Compound	Space group	System	Theory	Remark	Result
amorphous Si0.67Ca0.21Zr0.12O1.79	-	-	ML-DFT (r2SCAN)	a learned potential made the glass	total dielectric constant (electronic + ionic) 7.1
Y2AsTe3	#8	-	ML-r2SCAN+rVV10	-	predicted bandgap energy 0.0 eV
amorphous Ga88Mo12 oxynitride with 43% N	-	-	ML-r2SCAN+rVV10	a learned potential made the glass	Young modulus 126 GPa
β-(In0.25Ga0.75)2O3–β-(Al0.125Ga0.875)2O3 heterointerface grown on β-Ga2O3(001)	-	-	an ML model of a dielectric-dependent hybrid+SOC	this method failed a lab check	valence band offset (first layer relative to the second layer) 0.1 eV
K8Na2Se6O19	#8	-	ML-hybrid DFT (HSE06)	-	predicted bandgap energy 5.2 eV
As(01-12)/GaSe monolayer junction	-	-	ML-r2SCAN+rVV10 with HSE06 band edges	this method failed a lab check	Schottky barrier to the conduction band 1.1 eV
PbCaO2	#62	-	ML-DFT (r2SCAN)	-	ε(0) 17
amorphous HfO2 with a crystalline RuC overlayer	-	-	ML-DFT (r2SCAN)	a learned potential made the glass; this method failed a lab check	gate electrode EWF 4.4 eV
cotunnite-type calcium difluoride	-	Li at the Ca position	ML-hybrid DFT (HSE06)	further charges may be stable	trap level E_t − E_v (1-/0) 1.1 eV
BaHf0.75Ti0.25O3–PbTiO3 heterointerface grown on K0.5Na0.5Ta0.25Nb0.75O3(001)	-	-	an ML model of a dielectric-dependent hybrid+SOC	this method failed a lab check	valence band offset (first layer relative to the second layer) -1.3 eV
Sr2Mn2SnO8	P42/mnm	-	ML-r2SCAN+U	-	m_h 4 m_e
BaSrSi4Ni2O12	Cm	Cl on O's site	ML-DD-RSH-CAM	further charges may be stable	trap level E_t − E_v (0/1+) 5.7 eV
Pm-3m PdCu3(100) on I41/amd TiO2(101)	-	-	ML-r2SCAN+rVV10 with HSE06 band edges	this method failed a lab check	Schottky barrier to the conduction band 0.1 eV
NbO(110) [Pm-3m] deposited on CaF2(111) [Fm-3m]	-	-	ML-r2SCAN+rVV10	this method failed a lab check	work of separation 0.8 J/m2
In0.8125Ga0.1875As0.875P0.125–InP heterointerface grown on InP(110)	-	-	ML-HSE06+SOC	this method failed a lab check	conduction band offset (second layer relative to the first layer) 0.3 eV
Cr4Cd12Ag3Au2	Cccm	neutral Cd vacancy, Cd-rich	ML-DFT (r2SCAN)	-	formation energy E_f 0.7 eV